We used a machine-learned model to estimate what the named method would give for every value below; these are not calculations or measurements. Some random noise has been added.

The predicted interfacial dopant segregation energy for the TiIr/Si(001) interface with one Ag atom in an interstitial position (remark: an idealized interface), using ML-predicted r2SCAN, is about -2.65 eV.
The binding energy (cost of moving the two defects far apart, all species neutral) for a single Zr atom replacing Ge immediately neighbouring one Nb atom in an interstitial position in SiGe, ordered as zinc blende (the real alloy is random), according to ML-predicted HSE06, is 1.4 eV.
The ML-predicted r2SCAN interfacial dopant segregation energy for the BaSi6/Si(001) heterointerface hosting Mn at an interstitial site (remark: an idealized interface) is about -0.4 eV.
If you need the interfacial dopant segregation energy for Sn on a host lattice site at the plane of contact between amorphous Tm0.9Zn0.1O1.45 and Ge(001) (remark: an idealized interface; a learned potential made the glass), ML-predicted r2SCAN gives -0.1 eV.
ML-predicted HSE06 predicts the binding energy (cost of moving the two defects far apart, all species neutral) for Br on the O sublattice adjacent to F at an interstitial site in hafnon, HfSiO4 to be 4.3 eV.
Question: For an interstitial Ta atom at the buried interface of GdSi2 (ThSi2 type)-covered Si(110) (remark: an idealized interface), what is the segregation energy (best interface site versus semiconductor bulk, negative values favour pile-up) in ML-predicted r2SCAN? Answer: -3.0 eV.
With the ML-predicted r2SCAN functional, the interface segregation energy for Lu on Si(110) with the Au_i defect at the interface (remark: an idealized interface) works out to about -3.8 eV.
At the ML-predicted HSE06 level, the neutral-pair binding energy for the 1NN complex of the Pd_Si substitutional defect with Re at a site normally held by Si in orthorhombic Si2N2O is 3.5 eV.
For a pair of adjacent defects in monolayer MoS2 comprising a vacancy left by a missing Mo atom and the Br_S substitutional defect, the neutral-pair binding energy (positive when the pair is more stable than its separate neutral parts) at the ML-predicted HSE06 level of theory is 2.53 eV.
ML-predicted r2SCAN predicts the segregation energy per dopant atom for Hf (hcp) on Si(001) with one Ga atom in place of a host Si atom at the interface (remark: an idealized interface) to be -1.29 eV.
Here the relaxed interfacial work of separation for Rh(111) on rutile-type IrO2(101) with 0.27 ML of B where the two meet (remark: this method has passed no lab check, and failed one on pairs that react) is given by ML-predicted r2SCAN+rVV10 as 2.8 J/m2.
In the case of Si with the Mo-on-Si substitution sitting right next to an interstitial Ru atom, the pair stabilization energy (energy saved by combining two neutral defects into a neutral complex) from ML-predicted HSE06 is about 1.66 eV.
